Machine-learning estimates, not calculations

Formula	Case	Theory	Complex binding energy with E_F at the host's own trapped hole's level [eV]
monoclinic HfO2	Ca substituting for Hf in the first coordination shell of one Na atom in an interstitial position	surrogate HSE06	0.25